ML-r2SCAN meta-GGA predicts that Ni₅La₂O₃ (Ibam, #72) has an interband ε2 (2 eV) of 12. ML-r2SCAN meta-GGA predicts that Au₆CuPtSr₂ (R-3m, #166) has an interband ε2 (2 eV) of 15. ML-r2SCAN meta-GGA gives Sc₈GeP₃Se₄ (R-3m, #166) an interband ε2 (2 eV) of 9. ML-r2SCAN meta-GGA predicts that CaYAg₂P₂Os₂ (P-3m1, #164) has an interband ε2 (2 eV) of 14. ML-r2SCAN meta-GGA gives Zn₆Au₅Cu (Cmmm, #65) an interband ε2 (2 eV) of 8. ML-r2SCAN meta-GGA gives BiPd₂Y (Fm-3m, #225) an interband ε2 (2 eV) of 16. ML-r2SCAN meta-GGA gives InPtRhAu (I-4m2, #119) an interband ε2 (2 eV) of 19. ML-r2SCAN meta-GGA predicts that RuCu₄Ta₄Hf₃ (P3m1, #156) has an interband ε2 (2 eV) of 24. ML-r2SCAN meta-GGA gives PdNi₃Al₄Y₃Ba (Pm, #6) an interband ε2 (2 eV) of 17. ML-r2SCAN meta-GGA gives Ni₂Sn₅Y (Immm, #71) an interband ε2 (2 eV) of 26. ML-r2SCAN meta-GGA predicts that ZnCuSr₂ (P4/mmm, #123) has an interband ε2 (2 eV) of 6.0. ML-r2SCAN meta-GGA predicts that Th₂ScYP₄ (P2/m, #10) has an interband ε2 (2 eV) of 5.8. ML-r2SCAN meta-GGA predicts that CaSiMg4 (Pmma) has an interband ε2 (2 eV) of 30. ML-r2SCAN meta-GGA gives AlIn₄Sc₅ (P4/m, #83) an interband ε2 (2 eV) of 18. ML-r2SCAN meta-GGA predicts that Ir₁₂Ni₂Co₁₃Zr₆ (P-4m2, #115) has an interband ε2 (2 eV) of 30. ML-r2SCAN meta-GGA gives Ni₅SbAs (P4/mmm, #123) an interband ε2 (2 eV) of 16. ML-r2SCAN meta-GGA predicts that AlGa₂Zr₆ (C2/m, #12) has an interband ε2 (2 eV) of 20. ML-r2SCAN meta-GGA gives Ni₈ZrYB₂ (P6/mmm, #191) an interband ε2 (2 eV) of 24. ML-r2SCAN meta-GGA predicts that Pt₃Bi₄Ag₂Mg₂Y₆ (I-4m2, #119) has an interband ε2 (2 eV) of 17. ML-r2SCAN meta-GGA predicts that CuYB (I4₁/a, #88) has an interband ε2 (2 eV) of 14. ML-r²SCAN+rVV10 gives CrLa₃S₂ (P-3m1, #164) an interband ε2 (2 eV) of 10. ML-r²SCAN+rVV10 gives CoSnSe4 (C2/m) an interband ε2 (2 eV) of 11. ML-r2SCAN meta-GGA gives AlHfNi₂ (Fm-3m, #225) an interband ε2 (2 eV) of 11. ML-r2SCAN meta-GGA predicts that RhNi3Sb2 (Ibam) has an interband ε2 (2 eV) of 17. ML-r2SCAN meta-GGA gives IrSr₄P (P4/mmm, #123) an interband ε2 (2 eV) of 8. ML-r2SCAN meta-GGA predicts that Sn₃Ag₂Ba₂ (C2/m, #12) has an interband ε2 (2 eV) of 16. ML-r2SCAN meta-GGA gives Mg14NiRh (P-6m2) an interband ε2 (2 eV) of 20. ML-r2SCAN meta-GGA gives Ga₄Al₆PbTb₂ (R-3m, #166) an interband ε2 (2 eV) of 31. ML-r2SCAN meta-GGA gives Rh₅NbCu₂ (Pbam, #55) an interband ε2 (2 eV) of 33. ML-r2SCAN meta-GGA predicts that InPd₄Ca (C2/m, #12) has an interband ε2 (2 eV) of 14. ML-r2SCAN meta-GGA predicts that Ga₂Au₂BiLa (P-3m1, #164) has an interband ε2 (2 eV) of 21. ML-r2SCAN meta-GGA predicts that Pd₆Zn₄La₄Ca₇ (P-3m1, #164) has an interband ε2 (2 eV) of 11.